Surrogate-model predictions

With surrogate HSE06, we obtain for one Ga atom in place of a host Zn atom paired with La on the Zn sublattice at nearest-neighbour distance in wurtzite ZnO (P63mc) a defect-pair binding energy for Ga_Zn(+1) + La_Zn(+1) → Ga_Zn–La_Zn(+2) of -0.39 eV.